Task: estimate the ML-r²SCAN and r²SCAN+rVV10 result for K4CuI6 (P4_2/mnm).
Answer: reflectivity below the band gap 0.116

Q: What does ML-HSE06 give for SrTiF6 (Fm-3m)?
A: The reflectivity below the band gap is 0.0277.

Task: estimate the ML-HSE06 result for Na3BAs2 (C2/c).
Answer: reflectivity below the band gap 0.146

Task: estimate the ML-r²SCAN+U and HSE06 result for ZnCo2CuAg2F12 (P-1).
Answer: reflectivity below the band gap 0.0630

Q: What does ML-HSE06 give for Ga5AgTe4S2O2 (P-42m)?
A: The reflectivity below the band gap is 0.195.

Task: estimate the ML-HSE06 result for NdNbO4 (C2/c).
Answer: reflectivity below the band gap 0.119

Task: estimate the ML-HSE06 result for YCs3Se3 (R-3).
Answer: reflectivity below the band gap 0.107

Task: estimate the ML-r²SCAN+U and HSE06 result for HfVO4 (P-1).
Answer: reflectivity below the band gap 0.145

Task: estimate the ML-HSE06 result for Sr2Pd3O8 (P-1).
Answer: reflectivity below the band gap 0.158

Task: estimate the ML-HSE06 result for MgMnF4 (Pnc2).
Answer: reflectivity below the band gap 0.0346

Task: estimate the ML-HSE06 result for KY(SO4)2 (R-3).
Answer: reflectivity below the band gap 0.0469

Task: estimate the ML-r²SCAN+U result for CsRbAu2O2 (Amm2).
Answer: reflectivity below the band gap 0.109

Task: estimate the ML-HSE06 result for NaAuCr2Se4 (P-6m2).
Answer: reflectivity below the band gap 0.223

Task: estimate the ML-r²SCAN+U and HSE06 result for V2ZnGa2FeRhO12 (P-1).
Answer: reflectivity below the band gap 0.132

Q: What does ML-r²SCAN+U+rVV10 and HSE06 give for BaSb2Br12 (P-1)?
A: The reflectivity below the band gap is 0.110.

Task: estimate the ML-HSE06 result for InCuAl2S4 (I-42m).
Answer: reflectivity below the band gap 0.166